Within ML-r2SCAN+rVV10, amorphous (La0.89B0.11)2O3 (remark: a learned potential made the glass) is found to have a formation energy of -3.59 eV/atom.
Within ML-r2SCAN+rVV10, amorphous Ta20.2Nb6.6Zr2O71.1 (remark: a learned potential made the glass) is found to have a formation energy of -3.02 eV/atom.